Output of a DFT surrogate.

[ML-DFT-r2SCAN] scandium chromium iron carbide (Sc₂CrFeC₄) in P-6m2: estimated band gap = 0.00 eV
[ML-DFT-r2SCAN] intermetallic NbAl₆Zn₈ in P-3c1: estimated band gap = 0.00 eV
[ML-r2SCAN+U] barium iron zirconium oxide (Ba₂FeZrO₆) in Fm-3m: estimated band gap = 0.00 eV
[ML-DFT-r2SCAN] Ca4CuAg7As8 in I-4m2: estimated band gap = 0.00 eV
[ML-DFT-r2SCAN] intermetallic Hf₃InPt₃ in Imm2: estimated band gap = 0.00 eV
[ML-DFT-r2SCAN] lutetium magnesium cobalt germanide (LuMg₄Co₆Ge₈) in R3m: estimated band gap = 0.00 eV
[ML-DFT-r2SCAN] nickel palladium germanide (NiPdGe₂) in Pmc2₁: estimated band gap = 0.00 eV
[ML-DFT-r2SCAN] Mg5Au in P-62m: estimated band gap = 0.00 eV